# Estimates from a network trained on simulations for materials that may not exist (not first-principles results)

When V12P7 (C2/m, No. 12) is calculated with ML-DFT (r2SCAN), the estimated VBM–CBM gap is 0.00 eV.